Surrogate-model predictions

Q: What does ML-r2SCAN+rVV10 give for Fm-3m Co2FeAl(111) on Pm-3m ScAl3(100)?
A: The interfacial work of separation is 4.1 J/m2.

Task: estimate the ML-r2SCAN+rVV10 result for a MgAg (100)/BaSnO$_{3}$ (100) junction (remark: this method failed a lab check: work of separation).
Answer: interfacial work of separation 2.5 J/m2

Task: estimate the ML-r2SCAN+rVV10 result for a Hf$_{2}$Si (101)/BaH$_{2}$ (001) junction (remark: this method failed a lab check: work of separation).
Answer: interfacial work of separation 1.4 J/m2

Q: What does ML-r2SCAN+rVV10 give for a Nb$_{3}$Si$_{2}$ (100)/Cu$_{3}$Sn (001) junction?
A: The interfacial work of separation is 3 J/m2.

Q: What does ML-r2SCAN+rVV10 give for Fm-3m TiN(100) on R-3m NiCl2(0001) (remark: this method failed a lab check: work of separation)?
A: The interfacial work of separation is 0.6 J/m2.

Q: What does ML-r2SCAN+rVV10 give for Pm-3m Ni3Ge(110) on Pm-3n V3Sb(100)?
A: The interfacial work of separation is 4.8 J/m2.

Task: estimate the ML-r2SCAN+rVV10 result for Fm-3m ThP(100) on P63/mmc Ru(10-11).
Answer: interfacial work of separation 3.5 J/m2

Q: What does ML-r2SCAN+rVV10 give for a Ti$_{5}$Se$_{4}$ (110)/V$_{3}$Ge (110) junction?
A: The interfacial work of separation is 2.7 J/m2.

Task: estimate the ML-r2SCAN+rVV10 result for a Nb$_{5}$Si$_{3}$ (110)/monoclinic MoO$_{2}$ (100) junction.
Answer: interfacial work of separation 2.9 J/m2

Task: estimate the ML-r2SCAN+rVV10 result for a CoPt (100)/TiAl$_{3}$ (001) junction.
Answer: interfacial work of separation 4.7 J/m2

Q: What does ML-r2SCAN+rVV10 give for a Pt$_{2}$Te$_{3}$ (0001)/PrCd (100) junction?
A: The interfacial work of separation is 1.8 J/m2.

Task: estimate the ML-r2SCAN+rVV10 result for a Ca (111)/CuAl (10-1) junction.
Answer: interfacial work of separation 2.1 J/m2

Q: What does ML-r2SCAN+rVV10 give for a SrAgP (10-12)/HgI$_{2}$ (001) junction?
A: The interfacial work of separation is 1.1 J/m2.

Task: estimate the ML-r2SCAN+rVV10 result for a Mo (111)/SrS$_{2}$ (100) junction (remark: this method failed a lab check: work of separation).
Answer: interfacial work of separation 2.9 J/m2

Q: What does ML-r2SCAN+rVV10 give for a TaB$_{2}$ (0001)/ilmenite-type CaSnO$_{3}$ (01-12) junction (remark: this method failed a lab check: work of separation)?
A: The interfacial work of separation is 2.6 J/m2.

Q: What does ML-r2SCAN+rVV10 give for Imm2 Cu2GeTe3(121) on Cmcm Al2TiO5(010) (remark: this method failed a lab check: work of separation)?
A: The interfacial work of separation is 0.4 J/m2.

Q: What does ML-r2SCAN+rVV10 give for a Nb$_{3}$Au (110)/LaNi$_{2}$ (100) junction?
A: The interfacial work of separation is 3.6 J/m2.

Q: What does ML-r2SCAN+rVV10 give for a ScGe$_{2}$ (021)/Pd (100) junction?
A: The interfacial work of separation is 3.7 J/m2.

Q: What does ML-r2SCAN+rVV10 give for a RuB$_{2}$ (001)/MgAs$_{4}$ (100) junction (remark: this method failed a lab check: work of separation)?
A: The interfacial work of separation is 2 J/m2.

Q: What does ML-r2SCAN+rVV10 give for an Yb (111)/ScRh$_{3}$ (111) junction?
A: The interfacial work of separation is 3 J/m2.

Task: estimate the ML-r2SCAN+rVV10 result for a LaRh (010)/ZrSi$_{2}$ (010) junction.
Answer: interfacial work of separation 2.7 J/m2

Q: What does ML-r2SCAN+rVV10 give for a SrMg (111)/MgAu (100) junction?
A: The interfacial work of separation is 2.3 J/m2.

Q: What does ML-r2SCAN+rVV10 give for a Ti$_{2}$GaN (0001)/ZnSe (110) junction (remark: this method failed a lab check: work of separation)?
A: The interfacial work of separation is 2.7 J/m2.

Q: What does ML-r2SCAN+rVV10 give for a Mo$_{2}$C (101)/Fe (110) junction?
A: The interfacial work of separation is 4.2 J/m2.

Task: estimate the ML-r2SCAN+rVV10 result for a HfRu (100)/trigonal SiO$_{2}$ (01-11) junction (remark: this method failed a lab check: work of separation).
Answer: interfacial work of separation 2.9 J/m2

Q: What does ML-r2SCAN+rVV10 give for the Li (110)/HfO$_{2}$ (100) (polar orthorhombic hafnia structure) interface (remark: this method failed a lab check: a work of adhesion's change between two substrates)?
A: The interfacial work of separation is 1.6 J/m2.

Task: estimate the ML-r2SCAN+rVV10 result for P4/mmm TiAl(110) on P63/mmc CuAlO2(10-10) (remark: this method failed a lab check: work of separation).
Answer: interfacial work of separation 1.7 J/m2

Task: estimate the ML-r2SCAN+rVV10 result for a Cu$_{2}$O (111)/Cs$_{2}$GeF$_{6}$ (111) junction.
Answer: interfacial work of separation 0.3 J/m2

Q: What does ML-r2SCAN+rVV10 give for a Sm (0001)/TlI (010) junction (remark: this method failed a lab check: work of separation)?
A: The interfacial work of separation is 1.1 J/m2.

Task: estimate the ML-r2SCAN+rVV10 result for a Sm (0001)/LaCd (111) junction.
Answer: interfacial work of separation 1.8 J/m2

Task: estimate the ML-r2SCAN+rVV10 result for R-3m PdCoO2(01-15) on P21/m Nb2Se3(10-1).
Answer: interfacial work of separation 1.3 J/m2

Task: estimate the ML-r2SCAN+rVV10 result for a Sb$_{2}$Se$_{3}$ (100)/NaHoS$_{2}$ (10-14) junction.
Answer: interfacial work of separation 0.3 J/m2